Machine-learning estimates.

We ran ML-HSE06 on the (100) surface of KLiF2 (Cmcm) (from the bulk band edges) and found that its ionization potential is 7.9 eV.
When the (112) surface of YAgHg2F8 (No. 97) (from the bulk band edges) is calculated with ML-HSE06, the ionization potential is 8.0 eV.
When the (001) surface of BeSiN2 (beryllium silicon nitride) (No. 115) (from the bulk band edges) is calculated with ML-r2SCAN, the ionization potential is 5.7 eV.
When the (40-1) surface of FeGeSbO6 (No. 8) (from the bulk band edges) is calculated with ML-r²SCAN+U, the ionization potential is 8.2 eV.
We ran ML-HSE06 on the (100) surface of Y2Zr2O7 (yttrium zirconate) (No. 4) (from the bulk band edges) and found that its ionization potential is 6.7 eV.
When the (110) surface of Sc2SO6 (No. 136) (from the bulk band edges) is calculated with ML-r2SCAN, the ionization potential is 7.5 eV.
We ran ML-HSE06 on the (11-20) surface of K6HgO4 (No. 186) (from the bulk band edges) and found that its ionization potential is 2.7 eV.
When the (23-50) surface of Na6AlAs3 (P63/m) (from the bulk band edges) is calculated with ML-r2SCAN, the ionization potential is 3.1 eV.
When the (02-21) surface of Se (R-3) (from the bulk band edges) is calculated with ML-r²SCAN+rVV10, the ionization potential is 5.3 eV.
When the (10-10) surface of NaAgZrSe3 (No. 186) (from the bulk band edges) is calculated with ML-HSE06, the ionization potential is 5.0 eV.
When the (02-21) surface of FrK(ClO4)2 (No. 166) (from the bulk band edges) is calculated with ML-r2SCAN, the ionization potential is 7.8 eV.
We ran ML-r²SCAN+U on the (0001) surface of Ca2MgWO6 (calcium magnesium tungstate) (No. 163) (from the bulk band edges) and found that its ionization potential is 5.1 eV.